Surrogate-model predictions

Calculations on P63/mmc CuS(0001) on Fm-3m K2Te(111) with ML-estimated r2SCAN+rVV10 (remark: this method failed a lab check: work of separation) yield a work of separation of 0.42 J/m². With ML-estimated r2SCAN+rVV10, we obtain for a trinickel boride (010)/tungsten mononitride (0001) junction a work of separation of 6.26 J/m². With ML-estimated r2SCAN+rVV10, we obtain for a FeNi₃(110)/disilicon dinitride oxide (110) junction (remark: this method failed a lab check: work of separation) a work of separation of 2.22 J/m². With ML-estimated r2SCAN+rVV10, we obtain for a ruthenium(101̄1)/lanthanum gallate (110) junction (remark: this method failed a lab check: work of separation) a work of separation of 1.73 J/m².